Approximate values: calculated results with some random noise added.

Approximate r²SCAN puts the E(−1/−2) - E_VBM for the complex formed by a N substitutional on O and a Mg substitutional on Al (NO–MgAl) in θ-alumina at 2.4 eV.
The approximate HSE06 value of the E(+5/+4) - E_VBM for the complex formed by a N substitutional on O and an Al substitutional on In (NO–AlIn) in bixbyite indium oxide (Ia-3) (remark: the host may rearrange around Al_In–N_O(+5); Al_In–N_O(+5) may not be converged; the host may rearrange around Al_In–N_O(+4)) is about 0.6 eV.
In this work, the E(−2/−4) - E_VBM for the complex formed by a C substitutional on O and a C substitutional on O (CO–CO) in α-alumina (remark: C_O–C_O(-4) may not be converged; a level of C_O–C_O may be missing) at the approximate HSE06 level is 5.66 eV.
Q: What is the approximate r²SCAN E(+1/−1) - E_VBM for the H interstitial (H_i) in zinc-blende cadmium telluride? A: 1.2 eV.
Based on approximate r²SCAN, the E(0/−1) - E_VBM for Ga on Si's site next to Mg on Si's site in 4H-SiC (P63mc) is estimated at 0.13 eV.
Next is Mg on C's site next to Mg on C's site in C (Fd-3m) (remark: Mg_C–Mg_C(+2) is lower with its parts further apart; Mg_C–Mg_C(+2) may not be converged; a lower state of Mg_C–Mg_C(+2) may be missing), where approximate HSE06 puts the E(+2/−2) - E_VBM at 1.3 eV.
Modelling a Ga antisite on the Sb site (GaSb) in zinc-blende gallium antimonide (F-43m) (remark: Ga_Sb(-1) may not be converged) with approximate HSE06, one finds that the E(−1/−2) - E_VBM is about -0.4 eV.
The E(+1/0) - E_VBM obtained with approximate HSE06 for the H interstitial (H_i) in C (carbon) (Fd-3m) is 1.73 eV.
Within the approximate HSE06 approximation, the E(−2/−3) - E_VBM for the complex formed by a N vacancy and a F substitutional on O (VN–FO) in Si2N2O (disilicon dinitride oxide) (Cmc21) (remark: F_O–v_N can rearrange into a lower defect; at or just beyond a band edge in HSE06) takes the value 6.81 eV.
The approximate PBE0 prediction for the E(−1/−2) - E_VBM of the complex formed by an O vacancy and a Nb substitutional on Zr (VO–NbZr) in monoclinic zirconia (P21/c) is 6.0 eV.
The short answer is that the approximate HSE06 E(0/−2) - E_VBM for the complex formed by a La substitutional on Hf and a F substitutional on O (LaHf–FO) in monoclinic hafnium oxide (P21/c) is 5.52 eV.
Property: E(−2/−3) - E_VBM; system: the complex formed by a Si substitutional on Zr and a Nb substitutional on Zr (SiZr–NbZr) in baddeleyite (zirconia) (remark: some electrons of Nb_Zr–Si_Zr(-2) may be the host's own); approximate PBE0 value: 5.37 eV.
In the case of the complex formed by a Hf substitutional on Al and a Hf substitutional on Al (HfAl–HfAl) in corundum (alumina) (remark: some electrons of Hf_Al–Hf_Al(-3) may be the host's own), the E(−2/−3) - E_VBM from approximate HSE06 is 8.3 eV.
Evaluating the E(−1/−2) - E_VBM for the complex formed by a Si vacancy and a N substitutional on C (VSi–NC) in 4H-silicon carbide (P63mc) (remark: N_C–v_Si can rearrange into a lower defect) with approximate HSE06 gives 2.38 eV.
Within the approximate r²SCAN approximation, the E(+1/−1) - E_VBM for the complex formed by the H interstitial and an O vacancy (H_i–V_O) in periclase (magnesium oxide) (remark: the atom fills the vacancy; at or just beyond a band edge in HSE06) takes the value 5.2 eV.
